formula  theory  remark  formation energy per atom (E_form) [eV/atom]
amorphous Zn79Mo11Si10 oxide  ML-r2SCAN+rVV10  a learned potential made the glass  -1.89
amorphous P87H13 at 1.807 g/cm³  ML-r2SCAN+rVV10  a learned potential made the glass  0.19
melt-quenched amorphous In11.6Al10.8Sn9.2Zn8.4O60.2  ML-r2SCAN+rVV10  a learned potential made the glass  -2.11
melt-quenched amorphous Si19.3Al10.9Ge4.9O64.9  ML-r2SCAN+rVV10  a learned potential made the glass  -2.82
melt-quenched amorphous SiC1.128 (density 2.949 g/cm³)  ML-r2SCAN+rVV10  a learned potential made the glass  0.20
amorphous Si68Hf27Ba5 oxide  ML-r2SCAN+rVV10  a learned potential made the glass  -3.17
melt-quenched amorphous Te19.2In17O63.8  ML-r2SCAN+rVV10  a learned potential made the glass  -1.47
melt-quenched amorphous TaWGe (atomic ratio Ta:W:Ge = 24:16:60)  ML-r2SCAN  a learned potential made the glass  0.14
amorphous In63Al24Zn13 oxide  ML-r2SCAN+rVV10  a learned potential made the glass  -2.10
melt-quenched amorphous Sr–Zr–O–N (29 at.% Sr, 15.6 at.% Zr, 46 at.% O and 9.4 at.% N)  ML-r2SCAN+rVV10  a learned potential made the glass  -2.97
amorphous As26Se54Te20  ML-r2SCAN+rVV10  a learned potential made the glass  0.03
amorphous Ge29Se36Y35  ML-r2SCAN+rVV10  a learned potential made the glass  -1.18
melt-quenched amorphous Sn13.6Ge12.9Zn10.3O63.2  ML-r2SCAN+rVV10  a learned potential made the glass  -1.69
melt-quenched amorphous Hf–Al–Sc–O–N (30 at.% Hf, 7.1 at.% Al, 2.4 at.% Sc, 33.3 at.% O and 27.2 at.% N)  ML-r2SCAN+rVV10  a learned potential made the glass  -2.72
melt-quenched amorphous NbCH (atomic ratio Nb:C:H = 64:19:17, density 1.937 g/cm³)  ML-r2SCAN+rVV10  a learned potential made the glass  -0.09
amorphous Fe56C44 oxynitride with 26% N  ML-r2SCAN+rVV10  a learned potential made the glass  -1.58